formula	symmetry	case	functional	ionization energy [eV]
C20H22N2NiO10S2(01-1) surface	P-1	from the bulk band edges	ML-r2SCAN+rVV10	5.5
Rh2GeF8(20-1) surface	C2/m	from the bulk band edges	ML-HSE06	8.5
AgZnInTe3(010) surface	Cm	from the bulk band edges	ML-HSE06	5.2
PbSb2O6-type MnSb2O6(10-12) surface	-	from the bulk band edges	ML-HSE06	8.0
MgSnF6(0001) surface	R-3	from the bulk band edges	ML-HSE06	12.1
B2O3	P3121	(01-14) surface, from the bulk band edges	ML-HSE06	9.6
Cs2CdGeSe4(110) surface	I-42m	from the bulk band edges	ML-HSE06	3.8
EuAsO4(001) surface	I41/a	from the bulk band edges	ML-HSE06	8.8
ZnYCuS3	Cmcm	(010) surface, from the bulk band edges	ML-HSE06	6.0
AgB3O5(010) surface	Pna21	from the bulk band edges	ML-r2SCAN	7.1
KBeAs(210) surface	Pnma	from the bulk band edges	ML-r2SCAN+rVV10	3.9
Al2Ga2SnTe9	C2/m	(10-1) surface, from the bulk band edges	ML-HSE06	5.3